Formula; Space group; Theory; ΔHf [eV atom⁻¹]
Ga1 Ir2 Sc3; P4/mmm; ML-DFT (r2SCAN); -1.0
Ag3 Br1 F3; C2/m; ML-DFT (r2SCAN); -1.0
Mg5 Pb3 S1; P63/mcm; ML-DFT (r2SCAN); -0.4
Ag8 Ge9 Si6 Te12; R3; ML-r2SCAN+rVV10; 0.0
Al1 Cu3 Hf9 Os6 Sb3; P1; ML-DFT (r2SCAN); -0.5
Ga1 N1 Ni2; Pnma; ML-DFT (r2SCAN); -0.1
Co1 Mn1 Pt1 V1; Pmmm; ML-DFT (r2SCAN); -0.4
H2 La1 Li3 Te2; Cm; ML-DFT (r2SCAN); -1.1
Al1 Ga9 O3 Sc2; Cmcm; ML-DFT (r2SCAN); -1.1
Bi1 Fe1 La12 Ni8 Sb1; I4/mmm; ML-DFT (r2SCAN); -0.4
Cu1 Ni4 S8; F-43m; ML-DFT (r2SCAN); -0.4
O9 Si3 Sr1 Zr1; P-6c2; ML-DFT (r2SCAN); -3.3
Hf15 N14 Sb1 Th2; R-3m; ML-DFT (r2SCAN); -1.7
In4 Ni2 Sc3; P-6; ML-DFT (r2SCAN); -0.5
Au4 Mg5 Sb4; P-43m; ML-DFT (r2SCAN); -0.5
Ca1 Ge3 Se4; Pm; ML-r2SCAN+rVV10; -0.7
Ba1 O2 Ti1; C2/m; ML-DFT (r2SCAN); -2.8
Ag1 Cu1 Ir1; P4/nmm; ML-DFT (r2SCAN); 0.1
Ag1 Mg3 O10 S2 Si1; C2/m; ML-DFT (r2SCAN); -2.2
Au1 Cu6 Ga1; P-6m2; ML-DFT (r2SCAN); -0.1
Br15 Ca1 Gd2 K3 Na4; P21/m; ML-HSE06+D3; -2.0
B7 Br10 Ce1 Ga1 La7; C2/m; ML-r2SCAN+rVV10; -1.6
Ca2GaSnN3; P21/c; ML-DFT (r2SCAN); -0.7
Ba1 Hf4 Se12 Y2; C2/m; ML-r2SCANh; -1.9
K2Ti8V4CuO22; Cc; ML-DFT (r2SCAN); -2.9
C13H14O6; P-1; ML-r2SCAN+rVV10; -0.4
La6P2OSe3; P-3m1; ML-r2SCAN+rVV10; -2.3
Ge2 Pd1 Pt1 Zn1; I-4m2; ML-DFT (r2SCAN); -0.3
ordered Nd3Te1.75Se0.25; I4/mmm; ML-vdW-DF-cx; -1.3
Cu2 Mn1 Se6; C2/m; ML-r2SCAN+rVV10; -0.3
Ge1 Hf2 Ni1 Si1; C2/m; ML-DFT (r2SCAN); -0.8
Br2 Rb2 Sb11 Se4 V40; Imm2; ML-r2SCAN+rVV10; -0.4